* TiCo2Ge3 [P4/mmm], Ti migration by the vacancy mechanism, path: the easiest: ML-r²SCAN on a learned potential's paths diffusion energy barrier 2.18 eV
* O₁₃Pb₄SbSn₂Ta [P2₁], Pb vacancy (Vac_Pb) diffusion, ion charge: 1, path: the easiest: ML-r²SCAN on a learned potential's paths diffusion energy barrier 2.56 eV
* AsLaPd [P6₃/mmc], interstitial As diffusion, path: the easiest: ML-r²SCAN on a learned potential's paths diffusion energy barrier 0.54 eV
* NaLi2Np3Se6 [C2/m], Np migration by the vacancy mechanism, charge: 3, path: the easiest: ML-HSE06 on a learned potential's paths diffusion energy barrier 1.55 eV
* strontium metaantimonate (SrSb₂O₆) [Pbam], O vacancy (Vac_O) diffusion, ion charge: -2, path: the easiest: ML-r²SCAN on a learned potential's paths diffusion energy barrier 0.80 eV
* AlAu₃Ba₂Co₂ [C222₁], interstitial Au diffusion, path: the easiest: ML-r²SCAN on a learned potential's paths diffusion energy barrier 0.38 eV
* strontium molybdate (SrMoO₄) [I4₁/a], Sr vacancy (Vac_Sr) diffusion, ion charge: 2, path: the easiest: ML-r²SCAN on a learned potential's paths diffusion energy barrier 1.91 eV
* S₃VY [Pnma], interstitial S diffusion, path: the easiest: ML-HSE06 on a learned potential's paths diffusion energy barrier 0.32 eV
* tantalum diselenide (TaSe₂) [R3m], Se vacancy (Vac_Se) diffusion, path: the easiest: ML-r²SCAN+rVV10 on a learned potential's paths diffusion energy barrier 1.38 eV
* AgH3C2S3N3O2 [P-1], N migration by the vacancy mechanism, charge: 2, path: the easiest: ML-HSE06 on a learned potential's paths diffusion energy barrier 0.87 eV
* ordered Al₀.₆Ga₀.₄Cu₇ [Pmma], interstitial Cu diffusion, path: the easiest: ML-r²SCAN on a learned potential's paths diffusion energy barrier 0.15 eV
* As₂BeCa₃CdS₂ [P3̄m1], interstitial Be diffusion, ion charge: 1, path: the easiest: ML-HSE06 on a learned potential's paths diffusion energy barrier 0.71 eV
* magnesium telluride (MgTe) [P6₃mc], interstitial Mg diffusion, ion charge: 2, path: the easiest: ML-r²SCAN+rVV10 on a learned potential's paths diffusion energy barrier 0.56 eV
* Ca2ZrO4 [Pnma], Ca migration by the vacancy mechanism, charge: 2, path: the easiest: ML-HSE06 on a learned potential's paths diffusion energy barrier 0.88 eV
* indium vanadate (InVO₄) [I4₁/amd], In vacancy (Va_In) diffusion, ion charge: 3, path: the easiest: ML-HSE06 on a learned potential's paths diffusion energy barrier 2.02 eV
* BiK₂Li₄Sb [Pmm2], interstitial K diffusion, ion charge: 3, path: the easiest: ML-r²SCAN on a learned potential's paths diffusion energy barrier 0.16 eV
* GeZn₃ [Cmcm], Zn vacancy (Vac_Zn) diffusion, path: the easiest: ML-r²SCAN on a learned potential's paths diffusion energy barrier 0.26 eV
* Ca₂O₄V [Pnma], Ca vacancy (Va_Ca) diffusion, ion charge: 2, path: the easiest: ML-r²SCAN on a learned potential's paths diffusion energy barrier 0.99 eV
* MgAl2GeO6 [R3], Mg migration by the vacancy mechanism, charge: 2, path: the easiest: ML-r²SCAN on a learned potential's paths diffusion energy barrier 2.16 eV
* scandium monoboride (ScB) [Pnma], interstitial B diffusion, path: the easiest: ML-r²SCAN on a learned potential's paths diffusion energy barrier 0.98 eV
* ordered Sr₀.₅Ca₀.₅O [P6₃mc], Sr vacancy (Vac_Sr) diffusion, ion charge: 2, path: the easiest: ML-r²SCAN on a learned potential's paths diffusion energy barrier 1.21 eV
* CoPZr [Pnma], interstitial Co diffusion, path: the easiest: ML-r²SCAN on a learned potential's paths diffusion energy barrier 1.69 eV
* aluminum tantalate (AlTaO₄) [P2/c], O vacancy (Vac_O) diffusion, ion charge: -2, path: the easiest: ML-HSE06 on a learned potential's paths diffusion energy barrier 1.42 eV
* LaC2 [I4/mmm], La migration by the vacancy mechanism, path: the easiest: ML-r²SCAN on a learned potential's paths diffusion energy barrier 1.40 eV